- Bi2SiS5 (P21), (111) surface, from the bulk band edges: ML-DFT-r2SCAN ionization potential 6.16 eV
- TlLiO2 (P63/mmc): ML-DFT-r2SCAN hole mass 1.90 m_e